Sc2IrRh9 (P4/mmm)
functional: ML-r2SCAN meta-GGA
estimated VBM–CBM gap: 0.00 eV